# A fitted model's guesses for real and hypothetical materials (not calculations)

formula, space group, case, functional, remark, (1+/0) charge transition level below the CBM [eV]
Y₅O₄F₇, Aea2, F(O), ML-HSE06 hybrid DFT, further charges may be stable, 0.84
calcium iridium phosphide (CaIr₂P₂), P3₂21, Hᵢ, ML-HSE06 hybrid DFT, further charges may be stable, 0.01
SnGeO₄, I4₁md, Ni(Sn), ML-r²SCAN with HSE06 band edges, further charges may be stable, 2.57
anti-Ruddlesden–Popper Ca₄Bi₂O, -, Mn(Bi), ML-HSE06 hybrid DFT, further charges may be stable, 1.25
GdSbO₄, I4₁/amd, Er(Gd), ML-HSE06 hybrid DFT, further charges may be stable; 4f levels left out, 3.95
copper zinc oxide (Cu₂ZnO₃), Imm2, Cl(O), ML-HSE06 hybrid DFT, further charges may be stable, 0.58
tin carbide (SnC), P6₃mc, V(C), ML-DD-RSH-CAM, further charges may be stable, 0.29
In4Sn3O12, P1, F on O's site, ML-r²SCAN with HSE06 band edges, further charges may be stable, 0.00
Li3BSb2, P21/c, B vacancy, ML-HSE06 hybrid DFT, further charges may be stable, 1.08
lanthanum selenide (LaSe₂), P2₁/c, N(Se), ML-r²SCAN+rVV10 with HSE06 band edges, further charges may be stable, 0.74
barium calcium oxide (BaCaO₂), Cmcm, Ca(Ba), ML-r²SCAN with HSE06 band edges, further charges may be stable, 3.74
GeSe, Pnma, Ga(Ge), ML-r²SCAN+rVV10 with HSE06 band edges, further charges may be stable, 1.04